At the ML-r²SCAN level, LaMg2Ag2Sn2 (space group R-3m) shows an elastic constant (C33) of 106 GPa.
At the ML-r²SCAN level, tetragonal La$_2$RuIr$_3$Ge$_4$ (space group P$\bar{4}$m2, #115) shows an elastic constant (C33) of 222 GPa.
According to ML-r²SCAN, CaEr2CdO5 (space group P-1) has an elastic constant (C33) of 206 GPa.
According to ML-r²SCAN, orthorhombic LaTa$_2$N$_3$ (space group Immm, #71) has an elastic constant (C33) of 439 GPa.
According to ML-r²SCAN, NdNi2Sb2 (space group P4/nmm) has an elastic constant (C33) of 161 GPa.
At the ML-r²SCAN level, Hf3Zr4Ti (space group Pmm2) shows an elastic constant (C33) of 161 GPa.
According to ML-r²SCAN, Ca2HfScNi12 (space group P4mm) has an elastic constant (C33) of 212 GPa.
At the ML-r²SCAN level, rhombohedral Mg$_2$Ni$_4$CuSb (space group R$\bar{3}$m, #166) shows an elastic constant (C33) of 239 GPa.
According to ML-r²SCAN, triclinic CaYSc$_6$SiN$_9$ (space group P$\bar{1}$, #2) has an elastic constant (C33) of 362 GPa.
According to ML-r²SCAN, tetragonal AlB$_2$C$_2$ (space group P4/mbm, #127) has an elastic constant (C33) of 345 GPa.
According to ML-r²SCAN, tetragonal SrHf$_2$Co$_2$Ir$_2$Al (space group P$\bar{4}$m2, #115) has an elastic constant (C33) of 156 GPa.
At the ML-r²SCAN level, hexagonal SrZnGe (space group P6$_3$/mmc, #194) shows an elastic constant (C33) of 68 GPa.